CdMnSeS (R3m), at 300 K; ML-r2SCAN; lattice thermal conductivity 7 W/mK
Hf2Pt2SnBi (I-42d); ML-r²SCAN shifted to the HSE06 gap+SOC; optical absorption edge at 10 μm⁻¹ (direct transitions only) 1.5 eV